Surrogate-model predictions

Within ML-HSE06, an In–Ag defect pair (In$_\text{Sn}$–Ag$_\text{Sn}$) in rutile tin dioxide (P4$_2$/mnm, #136) is found to have an E$_{bind}$ (positive means attraction) for Fermi energy at the conduction band edge of -1.18 eV. Within ML-predicted HSE06, an O–Hf defect pair (O$_\text{F}$–Hf$_\text{Ca}$) in calcium fluoride (Fm-3m, #225) (remark: shallow levels aren't counted) is found to have a (0/1+) defect level below the bottom of the conduction band of 1.32 eV. A Co–In defect pair (Co$_\text{i}$–In$_\text{Ga}$) in beta-gallium(III) oxide was studied in ML-HSE06, where its E$_{bind}$ (positive means attraction) for Fermi energy at the conduction band edge equals -0.01 eV. A K–N defect pair (K$_\text{i}$–N$_\text{C}$) in diamond (carbon) was studied in estimated HSE06, where its E$_{bind}$ (positive means attraction) for (N$_\text{C}$-K$_\text{i}$)$^{••}$ from N$_\text{C}^{•}$ + K$_\text{i}^{•}$ equals -1.07 eV. A Sb–O defect pair (Sb$_\text{Ga}$–O$_\text{N}$) in gallium nitride was studied in ML-estimated HSE06, where its E$_{bind}$ (positive means attraction) for (O$_\text{N}$-Sb$_\text{Ga}$)$^{•}$ from O$_\text{N}^{•}$ + Sb$_\text{Ga}^{••}$ + 2 e⁻ equals 0.54 eV. Co diffusing interstitially in hexagonal lanthana (triply positive) was studied in ML-HSE06, where its migration barrier equals 1.68 eV. Within estimated HSE06, a W–Fe defect pair (W$_\text{Al}$–Fe$_\text{Al}$) in α-aluminum oxide is found to have an E$_{bind}$ (positive means attraction) for neutral pair from neutral constituents of 1.85 eV. Within ML-predicted HSE06, a complex of a vanadium interstitial and a Te dopant on an O site in C-type scandia is found to have an E$_{bind}$ (positive means attraction) for (Te$_\text{O}$-vanadium$_\text{i}$)$^{•••}$ from Te$_\text{O}^{×}$ + vanadium$_\text{i}^{•••}$ of 0.64 eV. Within ML-HSE06, a complex of a vanadium interstitial and a H interstitial in hafnium silicate (I4$_1$/amd, #141) is found to have an E$_{bind}$ (positive means attraction) for (H$_\text{i}$-vanadium$_\text{i}$)$^{•••}$ from H$_\text{i}^{•}$ + vanadium$_\text{i}^{••}$ of -0.69 eV. Migration of the F$_\text{Te}$–Va$_\text{Te}$ pair in cadmium telluride (singly negative) was studied in ML-HSE06, where its migration barrier equals 1.83 eV. Within estimated HSE06, a B–Ag defect pair (B$_\text{C}$–Ag$_\text{C}$) in 4H-silicon carbide (P6$_3$mc, #186) is found to have an E$_{bind}$ (positive means attraction) for (Ag$_\text{C}$-B$_\text{C}$)′′ from Ag$_\text{C}$′ + B$_\text{C}$′ of 0.28 eV. Within ML-HSE06, a Ni–N defect pair (Ni$_\text{Ge}$–N$_\text{O}$) in hexagonal germania (remark: shallow levels aren't counted) is found to have a (3-/2-) defect level above the top of the valence band of 5.33 eV.